# Learned estimates of DFT results for real and hypothetical materials

Sr3NaNO6 (space group Cmce)
functional: ML-r²SCAN shifted to the HSE06 gap
refractive index at long wavelengths: 1.8

DyGdSi2SO6 (space group P2_1/m)
functional: ML-r²SCAN shifted to the HSE06 gap + SOC
refractive index at long wavelengths: 1.9

C28H22Cl2N4O8Pd2 (space group P-1)
functional: ML-r²SCAN+rVV10 shifted to the HSE06 gap
refractive index at long wavelengths: 1.9

K4Rb2Si2PbO9 (space group P2_1/c)
functional: ML-r²SCAN shifted to the HSE06 gap
refractive index at long wavelengths: 1.7

Cu2GeMoS7 (space group P1)
functional: ML-r²SCAN+rVV10 shifted to the HSE06 gap
refractive index at long wavelengths: 3.0

ordered CrBr1.5Cl1.5 (space group R3)
functional: ML-r²SCAN+U+rVV10 shifted to the HSE06 gap
refractive index at long wavelengths: 2.1

Sn2AgScS4 (space group P2/m)
functional: ML-r²SCAN+rVV10 shifted to the HSE06 gap
refractive index at long wavelengths: 3.4

Ga2MnCl8 (space group P2/c)
functional: ML-r²SCAN+rVV10 shifted to the HSE06 gap
refractive index at long wavelengths: 1.8

SnFr2IBrCl2 (space group I-4m2)
functional: ML-r²SCAN+rVV10 shifted to the HSE06 gap
refractive index at long wavelengths: 2.1

InTm3V2S8 (space group Cm)
functional: ML-r²SCAN shifted to the HSE06 gap
refractive index at long wavelengths: 2.6

AgBa2IO6 (space group Fm-3m)
functional: ML-r²SCAN shifted to the HSE06 gap
refractive index at long wavelengths: 2.1

GaAsTe (space group Pnma)
functional: ML-r²SCAN+rVV10 shifted to the HSE06 gap
refractive index at long wavelengths: 3.4

Zn3Te2Se (space group Cc)
functional: ML-r²SCAN shifted to the HSE06 gap
refractive index at long wavelengths: 2.7

Sr2K3SbO6 (space group P4_2/mcm)
functional: ML-r²SCAN shifted to the HSE06 gap
refractive index at long wavelengths: 1.7

Sr2TeMoO6 (space group C2/m)
functional: ML-r²SCAN shifted to the HSE06 gap
refractive index at long wavelengths: 2.3

ordered RbNa0.5Li0.5Se (space group Ibam)
functional: ML-r²SCAN+rVV10 shifted to the HSE06 gap
refractive index at long wavelengths: 2.0

NpCuNaSe3 (space group P3_2)
functional: ML-r²SCAN+rVV10 shifted to the HSE06 gap
refractive index at long wavelengths: 2.7

Cu4Na3O8 (space group R-3m)
functional: ML-r²SCAN+U shifted to the HSE06 gap
refractive index at long wavelengths: 2.5

NaCa3OsO6 (space group R-3c)
functional: ML-r²SCAN shifted to the HSE06 gap
refractive index at long wavelengths: 2.1

ordered Sr0.5Ca0.5HfN2 (space group C2)
functional: ML-r²SCAN shifted to the HSE06 gap
refractive index at long wavelengths: 2.6

RaZn(SiO3)F2 (space group P63/m)
functional: ML-r²SCAN shifted to the HSE06 gap
refractive index at long wavelengths: 1.7

C2H4NaO5P (space group P2_1/c)
functional: ML-r²SCAN+rVV10 shifted to the HSE06 gap
refractive index at long wavelengths: 1.56

C6H6MgCl2N4 (space group P21/c)
functional: ML-r²SCAN+rVV10 shifted to the HSE06 gap
refractive index at long wavelengths: 1.7

Pr(HSeO3)(SeO3) (space group Cc)
functional: ML-r²SCAN+rVV10 shifted to the HSE06 gap
refractive index at long wavelengths: 1.8